These calculated values have been blurred a little, so none is exact

4H-SiC, Si–As complex (Si$_\text{C}$–As$_\text{Si}$) by approximate HSE06 (remark: As_Si–Si_C can rearrange into a lower defect) -> E$_{bind}$ (positive means attraction) for Fermi level at the conduction band minimum 0.76 eV
beta-Ga$_{2}$O$_{3}$, H–Li complex (H$_\text{i}$–Li$_\text{Ga}$) by approximate HSE06 -> E$_{bind}$ (positive means attraction) for (Li$_\text{Ga}$–H$_\text{i}$)$^{+1}$ from Li$_\text{Ga}^{0}$ + H$_\text{i}^{+1}$ 0.69 eV
corundum Al$_{2}$O$_{3}$, Sn interstitial migration, net charge +4 by approximate HSE06 (remark: 1 of the search's elastic bands or relaxations gave no result, which could hide a lower path; In r2SCAN a form with the displaced host atom further from the guest, or the host further rearranged, lies up to 0.4 eV below the lowest compact form) -> E$_{mig}$ for 3D diffusion 3.88 eV
HfZrO4 (space group Pc), La on Zr's site next to La on Zr's site, an ordered alloy by approximate HSE06 (remark: La_Zr–La_Zr(+1) has rearranged away from the named sites; the host may rearrange around La_Zr–La_Zr(+1); a lower state of La_Zr–La_Zr(+1) may be missing; the host may rearrange around La_Zr(+2)) -> E$_{bind}$ (positive means attraction) for Fermi level at the host's own trapped hole's level 0.67 eV
m-ZrO$_{2}$, N–La complex (N$_\text{O}$–La$_\text{Zr}$) by approximate HSE06 -> (+3/+1) CTL above the VBM 1.95 eV
GaN, Zn–F complex (Zn$_\text{Ga}$–F$_\text{N}$) by approximate HSE06 -> (+1/−1) CTL above the VBM 3.05 eV
o-HfO$_{2}$ (space group Pca2$_{1}$), O-site N by approximate HSE06 -> (+3/+2) CTL below the CBM 4.2 eV
GaAs, Si–B complex (Si$_\text{As}$–B$_\text{Ga}$) by approximate HSE06 (remark: B_Ga–Si_As(-1) can rearrange into a lower defect) -> E$_{bind}$ (positive means attraction) for neutral pair from neutral constituents 0.1 eV
MgO, Zr interstitial migration, net charge +4 by approximate HSE06 (remark: 1 of the search's elastic bands or relaxations gave no result, which could hide a lower path; r2SCAN's barrier changed by -0.43 eV from the smaller supercell to the larger, so it may not be converged in the cell's size) -> E$_{mig}$ for 3D diffusion 4.07 eV
diamond (C), H–Mg complex (H$_\text{i}$–Mg$_\text{C}$) by approximate HSE06 -> E$_{bind}$ (positive means attraction) for (Mg$_\text{C}$–H$_\text{i}$)$^{0}$ from Mg$_\text{C}^{0}$ + H$_\text{i}^{0}$ 3.62 eV
rutile (TiO$_{2}$), missing O atom by approximate HSE06 (remark: sensitive to the host's soft mode) -> (+1/0) CTL above the VBM 3.23 eV
hexagonal La$_{2}$O$_{3}$, La-vacancy-assisted migration of La-site Zn, net charge -4 by approximate HSE06 (remark: The guest and the vacancy have formal charges of one sign, so they may repel, and be kept together only by the definition) -> migration barrier within the (0 0 1) plane 1.54 eV
AlN, H–vacancy complex (H$_\text{i}$–v$_\text{Al}$) by approximate HSE06 (remark: v_Al can rearrange into a lower defect) -> E$_{bind}$ (positive means attraction) for Fermi level in the middle of the gap 4.24 eV
Si, N–C complex (N$_\text{Si}$–C$_\text{Si}$) by approximate HSE06 -> E$_{bind}$ (positive means attraction) for (C$_\text{Si}$–N$_\text{Si}$)$^{-1}$ from C$_\text{Si}^{0}$ + N$_\text{Si}^{-1}$ 0.51 eV
hafnon (HfSiO$_{4}$), Y–N complex (Y$_\text{Hf}$–N$_\text{O}$) by approximate HSE06 -> (0/−1) CTL above the VBM 1.74 eV
ZnTe (space group F-43m), Zr migration by the interstitial mechanism, zinc-blende, charge +1, unpaired electrons: 3 by approximate r²SCAN (remark: The search reached its limit of time before it had tried every likely hop, so a lower path is likelier than usual; If the spin changes on the way, to 1 unpaired electrons, the barrier in r2SCAN could be as low as 1.38 eV) -> E$_{mig}$ for 3D diffusion 2.12 eV
BN (space group F-43m), C–C complex (C$_\text{N}$–C$_\text{B}$) by approximate HSE06 (remark: at or just beyond a band edge in HSE06) -> (0/−2) CTL below the CBM -0.08 eV
alpha-quartz SiO$_{2}$, Li–Sn complex (Li$_\text{i}$–Sn$_\text{Si}$) by approximate HSE06 -> E$_{bind}$ (positive means attraction) for Fermi level in the middle of the gap 0.23 eV
zircon (ZrSiO$_{4}$), zirconium–oxygen divacancy (v$_\text{Zr}$–v$_\text{O}$) by approximate HSE06 -> (0/−2) CTL above the VBM 1.45 eV
antiferrodistortive SrTiO$_{3}$, vacancy–Mg complex (v$_\text{O}$–Mg$_\text{Ti}$) by approximate HSE06 (remark: sensitive to the host's soft mode; the perfect host can distort, which the reference lacks; the host may rearrange around Mg_Ti–v_O(+2); the host may rearrange around Mg_Ti(0)) -> E$_{bind}$ (positive means attraction) for Fermi level at the host's own trapped hole's level 0.04 eV
bixbyite In2O3 (space group Ia-3), C on O's site next to Sn on In's site by approximate HSE06 -> E$_{bind}$ (positive means attraction) for Fermi level at the conduction band minimum 0.25 eV
alpha-quartz GeO2 (space group P3121), Al on Ge's site next to Hf on Ge's site by approximate HSE06 (remark: the host may rearrange around Al_Ge–Hf_Ge(+1)) -> (+1/0) CTL above the VBM 0.07 eV
zinc-blende ZnS, P interstitial migration, singly negative by approximate r²SCAN -> E$_{mig}$ for 3D diffusion 0.76 eV